Machine-learning estimates, not calculations

film of hexagonal NdGa2(0001) on cubic Laves phase HfMo2(100); ML-r2SCAN+rVV10; W_sep: 3.75 J m-2
P6/mmm TaB2(10-11) on R32 Ni3Se2(01-12); ML-r2SCAN+rVV10; W_sep: 1.47 J m-2
film of hexagonal Hf(0001) on B2 TlCl(110); ML-r2SCAN+rVV10 (remark: this method failed a lab check: work of separation); W_sep: 1.49 J m-2
film of tetragonal TaP(101) on trigonal PtSe2(0001); ML-r2SCAN+rVV10; W_sep: 1.07 J m-2
film of trigonal TiS2(0001) on hexagonal InN(10-10); ML-r2SCAN+rVV10; W_sep: 0.77 J m-2
P6222 TaGe2(10-11) on Pm-3m ThTe(111); ML-r2SCAN+rVV10; W_sep: 2.9 J m-2
P63/mmc Ti(10-10) on I41/amd ScPO4(110); ML-r2SCAN+rVV10 (remark: this method failed a lab check: work of separation); W_sep: 1.97 J m-2
film of cubic ScPd3(100) on monoclinic SrNb2O6(011); ML-r2SCAN+rVV10 (remark: this method failed a lab check: work of separation); W_sep: 1.02 J m-2
film of cubic LaCd(110) on L12 TmIn3(110); ML-r2SCAN+rVV10; W_sep: 1.88 J m-2
film of tetragonal Ni3P(110) on cubic CsBr(110); ML-r2SCAN+rVV10 (remark: this method failed a lab check: work of separation); W_sep: 0.53 J m-2
film of orthorhombic Ti6Ge5(010) on orthorhombic BiVO4(010); ML-r2SCAN+rVV10 (remark: this method failed a lab check: work of separation); W_sep: 1.51 J m-2
I4/mcm Zr2Si(101) on Cmcm ZrGe2(010); ML-r2SCAN+rVV10; W_sep: 3.26 J m-2